the junction between In0.25Ga0.75As0.4375P0.5625 and GaAs0.625P0.0625Sb0.3125 on GaAs(001) was studied in ML-HSE06 + SOC, where its estimated band gap of GaAs0.625P0.0625Sb0.3125 equals 1.0 eV. the junction between In0.875Al0.125As0.4375Sb0.5625 and Al0.6875In0.3125As0.4375Sb0.5625 on InP(001) was studied in ML-HSE06 + SOC, where its estimated band gap of Al0.6875In0.3125As0.4375Sb0.5625 equals 1.3 eV.